Estimates, from a fitted model

Each compound, then its ML-estimated Debye characteristic temperature [K]
Li2MnGeO4 (space group Pmn21): 503
Ir0.1P0.9: 497
Lu0.8Zr0.2Ni0.68Sn3.13 (space group Cmmm): 252
Ge5Ru4: 398
VC0.748Co0.132: 696
BaBiTe2.96Se0.04: 164
Ba0.85Ir3.8Pt0.2As12: 303
Ti0.97Ga0.03: 407
Hf2.88Fe2.12P: 334
EuPd2Pb: 145
Pt5ZnP: 258
Ge2Mg: 302
Cs3P2Pt3: 147
Ni0.75Cu0.25O: 499
CeCo3Ru4I12: 131
Na3MnSO8: 356